Surrogate-model predictions.

We ran ML-HSE06 on glassy Ga0.41Sb0.15Se0.44 (remark: a learned potential made the glass) and found that its predicted band gap excluding tail states is 2.0 eV.
We ran ML-HSE06 on glassy Si0.49Ta0.32Sc0.19O2.065 (remark: a learned potential made the glass) and found that its predicted electronic band gap taking tail states into account is 5.1 eV.
We ran ML-HSE06 on amorphous Al80Ta20 oxide (remark: a learned potential made the glass) and found that its predicted electronic band gap taking tail states into account is 5.1 eV.
When glassy Si0.08As0.14S0.78 is calculated with ML-HSE06 (remark: a learned potential made the glass), the predicted band gap excluding tail states is 3.1 eV.
We ran ML-r2SCAN on glassy Si0.83Y0.17O1.915 (remark: a learned potential made the glass) and found that its predicted electronic band gap taking tail states into account is 4.9 eV.
When glassy Si0.59Sc0.27Al0.1Ta0.04O1.835 is calculated with ML-HSE06 (remark: a learned potential made the glass), the predicted electronic band gap taking tail states into account is 5.6 eV.
We ran ML-HSE06 on amorphous Si91Sc9 oxynitride with 38% N (remark: a learned potential made the glass) and found that its predicted electronic band gap taking tail states into account is 4.2 eV.
We ran ML-HSE06 on glassy Mg0.34Ta0.29Si0.23Sc0.14O1.735 (remark: a learned potential made the glass) and found that its predicted electronic band gap taking tail states into account is 5.1 eV.
When glassy Ge0.07Si0.1Se0.83 is calculated with ML-r2SCAN+D3 (remark: a learned potential made the glass), the predicted band gap excluding tail states is 1.8 eV.
We ran ML-HSE06 on amorphous Si63Ta37 oxynitride with 26% N (remark: a learned potential made the glass) and found that its predicted electronic band gap taking tail states into account is 3.4 eV.
When glassy Ge0.09As0.33Se0.58 is calculated with ML-r2SCAN+D3 (remark: a learned potential made the glass), the predicted band gap excluding tail states is 1.7 eV.
When glassy Si0.06As0.27Se0.67 is calculated with ML-HSE06 (remark: a learned potential made the glass), the predicted band gap excluding tail states is 2.3 eV.
We ran ML-HSE06 on glassy Si0.4Mg0.35Sc0.25O1.525 (remark: a learned potential made the glass) and found that its predicted electronic band gap taking tail states into account is 5.5 eV.
We ran ML-r2SCAN+D3 on glassy Ge0.09As0.4Te0.24Se0.27 (remark: a learned potential made the glass) and found that its predicted band gap excluding tail states is 1.3 eV.
We ran ML-r2SCAN on amorphous La57Si34Y9 oxynitride with 35% N (remark: a learned potential made the glass) and found that its predicted electronic band gap taking tail states into account is 2.9 eV.
When glassy Al0.63Sr0.3Si0.07O1.385 is calculated with ML-r2SCAN (remark: a learned potential made the glass), the predicted electronic band gap taking tail states into account is 4.0 eV.
We ran ML-r2SCAN+D3 on glassy Ge0.07Si0.06Sb0.16Se0.71 (remark: a learned potential made the glass) and found that its predicted band gap excluding tail states is 1.5 eV.
We ran ML-r2SCAN+D3 on glassy Sb0.19Te0.61Se0.2 (remark: a learned potential made the glass) and found that its predicted band gap excluding tail states is 0.9 eV.
We ran ML-HSE06 on amorphous As41Ge13S46 (remark: a learned potential made the glass) and found that its predicted band gap excluding tail states is 2.4 eV.
We ran ML-r2SCAN on glassy Sr0.47Ge0.43Al0.1O1.48 (remark: a learned potential made the glass) and found that its predicted electronic band gap taking tail states into account is 3.7 eV.
We ran ML-r2SCAN on amorphous Ga69Ta31 oxide (remark: a learned potential made the glass) and found that its predicted electronic band gap taking tail states into account is 3.7 eV.
We ran ML-HSE06 on glassy Ti0.49La0.39Si0.12O1.805 (remark: a learned potential made the glass) and found that its predicted electronic band gap taking tail states into account is 4.6 eV.
We ran ML-HSE06 on glassy AlTeOxNy (Al:Te = 57:43, O:N = 91:9) (remark: a learned potential made the glass) and found that its predicted electronic band gap taking tail states into account is 3.6 eV.
When glassy Si0.57Y0.43O1.785 is calculated with ML-HSE06 (remark: a learned potential made the glass), the predicted electronic band gap taking tail states into account is 5.8 eV.
We ran ML-HSE06 on glassy Y0.55Si0.34Sr0.11O1.615 (remark: a learned potential made the glass) and found that its predicted electronic band gap taking tail states into account is 5.4 eV.
We ran ML-r2SCAN on amorphous Si55Sr45 oxynitride with 40% N (remark: a learned potential made the glass) and found that its predicted electronic band gap taking tail states into account is 2.9 eV.
When glassy Al0.66La0.16Mg0.1Ga0.08O1.45 is calculated with ML-r2SCAN (remark: a learned potential made the glass), the predicted electronic band gap taking tail states into account is 4.0 eV.
When glassy SiLuOxNy (Si:Lu = 53:47, O:N = 91:9) is calculated with ML-HSE06 (remark: a learned potential made the glass), the predicted electronic band gap taking tail states into account is 4.8 eV.
When amorphous Si72Y25Ti3 oxide is calculated with ML-HSE06 (remark: a learned potential made the glass), the predicted electronic band gap taking tail states into account is 5.2 eV.
When glassy Si0.22Te0.55Se0.23 is calculated with ML-r2SCAN+D3 (remark: a learned potential made the glass), the predicted band gap excluding tail states is 1.3 eV.
When glassy As0.25Sb0.11Se0.34S0.3 is calculated with ML-r2SCAN+D3 (remark: a learned potential made the glass), the predicted band gap excluding tail states is 1.7 eV.
When glassy AlSiOxNy (Al:Si = 56:44, O:N = 67:33) is calculated with ML-r2SCAN (remark: a learned potential made the glass), the predicted electronic band gap taking tail states into account is 3.4 eV.